orthorhombic Sr2InAlS5 in Cmc21, S_In
functional: ML-r²SCAN+rVV10 with HSE06 band edges
remark: further charges may be stable
acceptor level (1-/0) above Ev: 1.26 eV

WMo2Se6 in P-6m2, N on Se's site
functional: ML-HSE
remark: further charges may be stable
acceptor level (1-/0) above Ev: 0.37 eV

orthorhombic LiCuSe in Pnma, H_i
functional: ML-DD-RSH-CAM
remark: further charges may be stable
acceptor level (1-/0) above Ev: 1.23 eV

cubic perovskite SrSiO3, Sc_O
functional: ML-HSE
remark: further charges may be stable
acceptor level (1-/0) above Ev: 4.31 eV

tetragonal BaTe3 in P-421m, Sn_Te
functional: ML-DD-RSH-CAM
remark: further charges may be stable
acceptor level (1-/0) above Ev: 0.94 eV

triclinic Ge8Te7O in P-1, V_Ge
functional: ML-HSE
remark: further charges may be stable
acceptor level (1-/0) above Ev: 0.00 eV

monoclinic Bi2GeS5 in C2/c, Sb_Ge
functional: ML-DD-RSH-CAM
remark: further charges may be stable
acceptor level (1-/0) above Ev: 1.58 eV

orthorhombic Cu2CdSnSe2S2 in Fmm2, Sc_Se
functional: ML-r²SCAN with HSE06 band edges
remark: further charges may be stable
acceptor level (1-/0) above Ev: 0.75 eV

monoclinic Ba3CaAs8O16 in P21/m, As_Ba
functional: ML-HSE
remark: further charges may be stable
acceptor level (1-/0) above Ev: 2.61 eV

ScSbSe3 in R3m, Mg on Sc's site
functional: ML-HSE
remark: further charges may be stable
acceptor level (1-/0) above Ev: 0.00 eV

tetragonal SnO2 in P42/mnm, Zn_Sn
functional: ML-PBE0
remark: further charges may be stable
acceptor level (1-/0) above Ev: 1.28 eV

AgMgAsO4 in I-4, N on O's site
functional: ML-DD-RSH-CAM
remark: further charges may be stable
acceptor level (1-/0) above Ev: 3.97 eV

NaSr$_4$Ru$_3$O$_{12}$ in No. 14, Co atom occupying a Na lattice site
functional: ML-HSE
remark: further charges may be stable
acceptor level (1-/0) above Ev: 2.31 eV

Ga2S3 in P61, Th on Ga's site
functional: ML-r²SCAN with HSE06 band edges
remark: further charges may be stable
acceptor level (1-/0) above Ev: 2.41 eV

trigonal InGa3N4 in P3m1, Ta_Ga
functional: ML-HSE
remark: further charges may be stable
acceptor level (1-/0) above Ev: 2.43 eV

orthorhombic BaGaF5 in P212121, Zn_Ga
functional: ML-r²SCAN with HSE06 band edges
remark: further charges may be stable
acceptor level (1-/0) above Ev: 3.27 eV

cubic NiO in F-43m, N_O
functional: ML-HSE
remark: further charges may be stable
acceptor level (1-/0) above Ev: 1.42 eV

cubic InP in F-43m, Al_P
functional: ML-r²SCAN
remark: further charges may be stable
acceptor level (1-/0) above Ev: 0.67 eV

monoclinic Sc2O3 in C2/m, F_O
functional: ML-r²SCAN with HSE06 band edges
remark: further charges may be stable
acceptor level (1-/0) above Ev: 5.12 eV

orthorhombic Cs2LiInAs2 in Cmce, V_Li
functional: ML-DD-RSH-CAM
remark: further charges may be stable
acceptor level (1-/0) above Ev: 0.17 eV

tetragonal Mn2SiSnSe4 in I-4, V_Mn
functional: ML-DD-RSH-CAM
remark: further charges may be stable
acceptor level (1-/0) above Ev: 0.62 eV

tetragonal BaCu2Se2 in I4/mmm, V_Se
functional: ML-HSE
remark: further charges may be stable
acceptor level (1-/0) above Ev: 1.32 eV

monoclinic Ca6Se5O in C2/m, Al_Ca
functional: ML-r²SCAN with HSE06 band edges
remark: further charges may be stable
acceptor level (1-/0) above Ev: 2.80 eV

NbS3 in P-1, As on S's site
functional: ML-HSE
remark: further charges may be stable
acceptor level (1-/0) above Ev: 0.93 eV